Estimates, from a fitted model

# ML-estimated C_33 [GPa]; ML-estimated volume per atom [Å³]; ML-estimated coefficient of linear thermal expansion [×10⁻⁶ K⁻¹]
Eu2W3CBrN6 = 197, 14.9, 7.8
ZrN2 = 524, 10.1, 6.2
Cs3TaSe4 = 29.3, 40, 29.8
Sn0.31Al0.69O2 = 410, 9.9, 6.1
Na0.06K0.94AsH2O4 = 53, 13.0, 26.4
Er2Hg = 96, 26, 14.2
HoPt2B2C = 394, 12.7, 7.7
RbNaSO4 = 71, 14.9, 28.9
P5GeB2 = 108, 15.7, 7.5
Mg0.95Mn0.05O2H2 = 49.8, 8.2, 14.8
Ho0.95Dy0.05 = 77, 31, 10.5
PtCeC5 = 230, 13.7, 9.6